These calculated values have been blurred a little, so none is exact

formula & space group & system & method & remark & result \\
\hline
Si-I & - & Si–In complex (Si_i–In_Si) & approximate DFT-HSE06 & - & ε(0/+) − Ev 1.88 eV \\
monoclinic ZrHfO4 & Pc & vacancy–C complex (V_O–C_O), alloy in an ordered configuration & approximate DFT-HSE06 & the host may rearrange around C_O–v_O(+8); C_O–v_O(+8) may not be converged; the host may rearrange around C_O–v_O(+6); C_O–v_O(+6) may not be converged & ε(6+/8+) − Ev 2.6 eV \\